{"compound": "NiS(101̄1) on ferroelectric orthorhombic ZrO₂(110)", "method": "ML-r2SCAN+rVV10 with HSE06 band edges", "remark": "this method failed a lab check", "Schottky barrier Φ_n [eV]": 2.51}
{"compound": "Fm-3m PaN(110) on P-3m1 SrMg2As2(10-11)", "method": "ML-r2SCAN+rVV10 with HSE06 band edges", "remark": "this method failed a lab check", "Schottky barrier Φ_n [eV]": 0.29}
{"compound": "Rh(100) on SrV₂O₆(001)", "method": "ML-r2SCAN+rVV10 with HSE06 band edges", "remark": "this method failed a lab check", "Schottky barrier Φ_n [eV]": 0.76}
{"compound": "P63/mmc Sr(10-10) on Pnma SrSnO3(010)", "method": "ML-r2SCAN+rVV10 with HSE06 band edges", "remark": "this method failed a lab check", "Schottky barrier Φ_n [eV]": -0.43}
{"compound": "BaNbO₃(110) on LaOF(101)", "method": "ML-r2SCAN+rVV10 with HSE06 band edges", "remark": "this method failed a lab check", "Schottky barrier Φ_n [eV]": 2.18}
{"compound": "TiRu(110) on CuBSe₂(110)", "method": "ML-r2SCAN+rVV10 with HSE06 band edges", "remark": "this method failed a lab check", "Schottky barrier Φ_n [eV]": 1.29}
{"compound": "Hf₂Si(101) on Ag₂BaSnSe₄(001)", "method": "ML-r2SCAN+rVV10 with HSE06 band edges", "remark": "this method failed a lab check", "Schottky barrier Φ_n [eV]": 0.65}
{"compound": "Pa-3 PdSb2(111) on Fm-3m CaF2(110)", "method": "ML-r2SCAN+rVV10 with HSE06 band edges", "remark": "this method failed a lab check", "Schottky barrier Φ_n [eV]": 4.03}
{"compound": "I4/mcm Mo5Si3(101) on P21/c Pb2O3(10-1)", "method": "ML-r2SCAN+rVV10 with HSE06 band edges", "remark": "this method failed a lab check", "Schottky barrier Φ_n [eV]": 0.28}
{"compound": "V₂AlC(0001) on YInO₃(112̄0)", "method": "ML-r2SCAN+rVV10 with HSE06 band edges", "remark": "this method failed a lab check", "Schottky barrier Φ_n [eV]": 0.11}
{"compound": "Pm-3m TbHg(100) on F-43m ZnSe(110), fit 2", "method": "ML-r2SCAN+rVV10 with HSE06 band edges", "remark": "this method failed a lab check; 4f levels left out", "Schottky barrier Φ_n [eV]": 0.44}
{"compound": "Pm-3n V3Sb(110) on I-42d CdSnAs2(110)", "method": "ML-r2SCAN+rVV10 with HSE06 band edges", "remark": "this method failed a lab check", "Schottky barrier Φ_n [eV]": -0.25}
{"compound": "P63/mmc Co(0001) on Pnma SrIn2O4(100)", "method": "ML-r2SCAN+rVV10 with HSE06 band edges", "remark": "this method failed a lab check", "Schottky barrier Φ_n [eV]": 0.51}
{"compound": "TiTe₂(0001) on Ca₃SnO(110)", "method": "ML-r2SCAN+rVV10 with HSE06 band edges", "remark": "this method failed a lab check", "Schottky barrier Φ_n [eV]": 0.65}
{"compound": "TbMg(110) on cubic C(111)", "method": "ML-r2SCAN+rVV10 with HSE06 band edges", "remark": "this method failed a lab check; 4f levels left out", "Schottky barrier Φ_n [eV]": 4.17}
{"compound": "P63/mmc V2GaC(0001) on I4/mcm KInTe2(100)", "method": "ML-r2SCAN+rVV10 with HSE06 band edges", "remark": "this method failed a lab check", "Schottky barrier Φ_n [eV]": 0.21}